Output of a DFT surrogate for known or invented materials (not simulated directly)

ML-r2SCAN meta-GGA run on Y₂Au/6H-SiC(0001) finished: interfacial energy γ = 1.28 J/m^2
ML-r2SCAN meta-GGA run on Zr₄Zn₃In(102) surface (space group P4/mmm) finished: r²SCAN ΔE_ads(N) = -2.75 eV
ML-HSE06 hybrid DFT run on GdYP6O2 (space group P-1) finished: predicted band gap Eg = 1.36 eV
ML-r²SCAN+rVV10 run on cubic CsBr(110)/rhombohedral GeTe(11-20) interface (remark: this method failed a lab check) finished: work of interfacial separation = 0.26 J/m^2
ML-r²SCAN+rVV10 run on NaY₂PS₂ (space group C2) finished: predicted band gap Eg = 1.09 eV
ML-r²SCAN with HSE06's shift run on amorphous Ge25Ga24Sb23Te28 (remark: a learned potential made the glass; this method failed a lab check) finished: predicted Tauc gap = 0.46 eV
ML-r²SCAN+rVV10 with HSE06 band edges run on cubic ZnAl₂S₄(111)/tetragonal HfO₂(101) interface finished: valence-band offset (ZnAl₂S₄ minus HfO₂) = 2.34 eV
ML-r²SCAN on a learned potential's paths run on LaMg₂Pd₉ (space group R-3m), palladium diffusing interstitially, path: the easiest finished: barrier height for migration = 0.56 eV